# A fitted model's guesses for real and hypothetical materials (not first-principles results)

Calculations on Ga(010) on top of Ta-terminated Ta₂N(10−11) with ML-r2SCAN+rVV10 (remark: this method failed a lab check) yield a work of adhesion (at most twice the metal's surface energy) of 2.60 J/m².

With ML-r2SCAN+rVV10, we obtain for Au(111) on B-ended ScB2(11−21) (aluminium diboride structure) (remark: this method failed a lab check) a work of adhesion (at most twice the metal's surface energy) of 2.46 J/m².

Calculations on Ni(111) on top of ZnAl₂O₄(001) with ML-r2SCAN+rVV10 (remark: this method failed a lab check) yield a work of adhesion (at most twice the metal's surface energy) of 1.17 J/m².

With ML-r2SCAN+rVV10, we obtain for Fe(110) on top of Ti-terminated Ti₃AlC₂(0001) (remark: this method failed a lab check) a work of adhesion (at most twice the metal's surface energy) of 4.63 J/m².